Estimates from a network trained on simulations for materials that may not exist:

Compound & Method & Remark & Unrelaxed work of separation [J/m²] \\
\hline
crystalline Hf3NbC4 on an a-HfSiO4 substrate & ML-r²SCAN & a learned potential made the glass & 1.24 \\
Cr on amorphous HfSiO4 & ML-r²SCAN & a learned potential made the glass & 1.92 \\
ZnSi on an a-ZrO2 substrate & ML-r²SCAN & a learned potential made the glass & 1.40 \\
ZrLa on an a-SiO2 substrate & ML-r²SCAN & a learned potential made the glass & 2.46 \\
MnMo on an a-Al2O3 substrate & ML-r²SCAN & a learned potential made the glass & 2.36 \\
crystalline Mo3ZrN4 on an a-Al2O3 substrate, with 7 O/nm² at the interface & ML-r²SCAN & a learned potential made the glass & 3.12 \\
InIr on amorphous HfO2 with 2 O/nm² between them & ML-r²SCAN & a learned potential made the glass & 1.99 \\
crystalline TaZrN2 on an a-Al2O3 substrate & ML-r²SCAN & a learned potential made the glass & 1.06 \\
crystalline Hf3MoTi4 on an a-ZrO2 substrate & ML-r²SCAN & a learned potential made the glass & 4.65 \\
crystalline Mo3WC4 on amorphous Al2O3 & ML-r²SCAN & a learned potential made the glass & 0.88 \\
crystalline IrC on an a-Al2O3 substrate & ML-r²SCAN & a learned potential made the glass & 1.48 \\
Ga3Co on amorphous ZrO2 with 4.5 O/nm² between them & ML-r²SCAN & a learned potential made the glass & 2.42 \\
CoSc on an a-HfO2 substrate, with 7 O/nm² at the interface & ML-r²SCAN & a learned potential made the glass & 3.59 \\
crystalline TaVN2 on an a-HfSiO4 substrate & ML-r²SCAN & a learned potential made the glass & 1.45 \\
crystalline Ti3PtC4 on an a-ZrO2 substrate & ML-r²SCAN & a learned potential made the glass & 1.83 \\
largely disordered Be3Pt on an a-HfO2 substrate & ML-r²SCAN & a learned potential made the glass & 3.46 \\
largely disordered LuRu on an a-ZrO2 substrate & ML-r²SCAN & a learned potential made the glass & 4.75 \\
crystalline Ti3HfC4 on an a-ZrO2 substrate & ML-r²SCAN & a learned potential made the glass & 1.99 \\
crystalline Zr3TaN4 on an a-Al2O3 substrate, with 7 O/nm² at the interface & ML-r²SCAN & a learned potential made the glass & 4.22 \\
Ti3Tc on an a-SiO2 substrate & ML-r²SCAN & a learned potential made the glass & 3.02 \\
Co3Au on amorphous HfO2 & ML-r²SCAN & a learned potential made the glass & 1.08 \\
Ta3W on an a-Al2O3 substrate & ML-r²SCAN & a learned potential made the glass & 3.08 \\
Nb3Cd on an a-ZrO2 substrate & ML-r²SCAN & a learned potential made the glass & 1.69 \\
crystalline Cd3FeN4 on an a-HfO2 substrate, with 4.5 O/nm² at the interface & ML-r²SCAN & a learned potential made the glass & 2.93 \\